# Learned estimates of DFT results for real and hypothetical materials (not calculations)

[ML-r2SCAN+U] NiO(100) surface (space group C2/c, #15), from the bulk band edges: ionization energy = 5.32 eV
[ML-DFT-r2SCAN] BaCuCl2O7(01-1) surface (space group P-1, #2), from the bulk band edges: ionization energy = 6.57 eV
[an ML model of a dielectric-dependent hybrid + SOC] La0.5Bi0.5Sc0.75In0.25O3/SrTiO3 heterojunction grown on LaScO3(001) (remark: this method failed a lab check): hole barrier from the first layer into the second = 0.32 eV
[ML-DFT-r2SCAN] Mn4Cr3InH6 (space group C2): formation energy = -0.04 eV per atom